A fitted model's guesses for real and hypothetical materials:

ML-r2SCAN run on KSc5Se8 in C2/m finished: electronic permittivity by r2SCAN = 7.27